Estimates, from a fitted model

# ML-estimated linear thermal expansion coefficient [10⁻⁶/K]
P2GeS | 10
Mn3YN3 | 12
Mn0.1Zn0.9 | 23
Hf2RuC2 | 7.0
Mn2Re2O7 | 6.1
AgH | 25
CdGa2SnS6 | 9
CaBaSi | 15
KLuSe2O8 [C2/c, #15] | 18
Sn2SB | 12
AlH3NO [P6_3/mmc, #194] | 14
TeC2O6 | 23
O11P2V2 | 13
Sr0.4Ca3.6YB3O10 | 7.2
Sr13Pr | 23
CrTiB4 [P6/mmm, #191] | 7.3